# Surrogate-model predictions for materials that may not exist (not simulated directly)

When the (110) surface plane of BaGeP₂ (I-42d, tetragonal) is calculated with ML-r2SCAN meta-GGA, the E_vac − E_VBM is 3.86 eV.
When the (110) surface plane of holmium orthovanadate (P2/c, monoclinic) is calculated with ML-r2SCAN meta-GGA (remark: 4f levels left out), the E_vac − E_VBM is 7.41 eV.
When the (011) surface plane of CrTiO₄ (P2/c, monoclinic) is calculated with ML-r2SCAN+U+rVV10, the E_vac − E_VBM is 7.06 eV.
We ran ML-r2SCAN meta-GGA on the (01-1) surface plane of SrTiTeO₅ (P-1, triclinic) and found that its E_vac − E_VBM is 6.16 eV.
We ran ML-r2SCAN meta-GGA on the (11-20) surface plane of Sc₆UO₁₂ (R-3, rhombohedral) and found that its E_vac − E_VBM is 5.49 eV.
We ran ML-r2SCAN meta-GGA on the (110) surface plane of zirconium molybdate (C2/c, monoclinic) and found that its E_vac − E_VBM is 9.24 eV.
When the (011) surface plane of AlRh₃O₆ (P2₁2₁2₁, orthorhombic) is calculated with ML-r2SCAN meta-GGA, the E_vac − E_VBM is 5.16 eV.
We ran ML-r2SCAN meta-GGA on the (01-12) surface of KMoO2 (R-3m) and found that its E_vac − E_VBM is 1.93 eV.
When the (001) surface plane of strontium orthotitanate (I4/mmm, tetragonal) is calculated with ML-r2SCAN+rVV10, the E_vac − E_VBM is 4.11 eV.
When the (102) surface plane of Ga₄SnSb₂Se (I-42m, tetragonal) is calculated with ML-r2SCAN+rVV10, the E_vac − E_VBM is 4.80 eV.
When the (010) surface plane of Ni₂BPN₄ (Pc, monoclinic) is calculated with ML-r2SCAN meta-GGA, the E_vac − E_VBM is 4.88 eV.
When the (101) surface of Ni7O8 (Cmmm) is calculated with ML-r2SCAN meta-GGA, the E_vac − E_VBM is 5.14 eV.
When the (11-3) surface of C6H7ClN4O2 (C2/c) is calculated with ML-r2SCAN+rVV10, the E_vac − E_VBM is 5.98 eV.
We ran ML-r2SCAN+rVV10 on the (100) surface plane of Zn₃TeS₂ (Imm2, orthorhombic) and found that its E_vac − E_VBM is 5.88 eV.
We ran ML-r2SCAN meta-GGA on the (010) surface plane of C₂₂H₂₄N₄O₈ (P-1, triclinic) and found that its E_vac − E_VBM is 5.41 eV.
We ran ML-r2SCAN meta-GGA on the (110) surface plane of YLiZrSe₄ (P4₁22, tetragonal) and found that its E_vac − E_VBM is 5.82 eV.
When the (100) surface plane of Li₂LuSc₅Te₁₀ (C2/m, monoclinic) is calculated with ML-r2SCAN meta-GGA, the E_vac − E_VBM is 5.03 eV.
When the (0001) surface plane of Cu₂Mg₁₁S₁₂ (R-3m, rhombohedral) is calculated with ML-r2SCAN+rVV10, the E_vac − E_VBM is 5.34 eV.
When the (100) surface plane of CoSbSe (P2₁3, cubic) is calculated with ML-r2SCAN+rVV10, the E_vac − E_VBM is 5.02 eV.
We ran ML-r2SCAN meta-GGA on the (0001) surface plane of LiCd₄P₃ (R-3m, rhombohedral) and found that its E_vac − E_VBM is 3.60 eV.
When the (001) surface plane of Be₃Sr₂Si₂N₆ (C2/m, monoclinic) is calculated with ML-r2SCAN meta-GGA, the E_vac − E_VBM is 2.80 eV.
When the (112) surface plane of Al₂SbAs (P-4m2, tetragonal) is calculated with ML-r2SCAN meta-GGA, the E_vac − E_VBM is 5.25 eV.
We ran ML-r2SCAN+U on the (110) surface plane of barium gallate (P4₁22, tetragonal) and found that its E_vac − E_VBM is 5.27 eV.
When the (20-1) surface plane of Mg₂Sn₂AsP₃ (C2, monoclinic) is calculated with ML-r2SCAN meta-GGA, the E_vac − E_VBM is 5.24 eV.